At the ML-DFT-r2SCAN level, K4NaNp3O8 [R-3m] shows a Fermi-level spin polarization of 100 %.
According to ML-r2SCAN+rVV10, amorphous Ti63Hf20Bi17 oxide (remark: a learned potential made the glass) has a mean bond distance of 2.06 Å.
At the ML-r2SCAN + spin-orbit coupling level, NaAc(SO4)2 [P-3m1] shows an Eg (r2SCAN+SOC) of 5.9 eV.
At the ML-r2SCAN+rVV10 level, Cs2AuPS4 [Pbcm] shows a conduction-band effective mass along c of 0.6 m_e.
According to ML-DFT-r2SCAN, HfTe2Y [I4/mmm] has a figure of merit ρ0λ of 19 ×10⁻¹⁶ Ω m².
At the ML-DFT-r2SCAN level, Ru3Co [I4/mmm] shows a 700–1350 nm absorption cross section per volume of a sphere in water in the small-particle limit of 1.9 μm²/μm³.
According to ML-DFT-r2SCAN, KWO2F3 [Imma] has a mdh* of 9 m_e.
According to ML-r2SCAN+rVV10, MnCl6F2 [P-3m1] has a cohesion energy calculated with SO coupling of 2.6 eV/atom.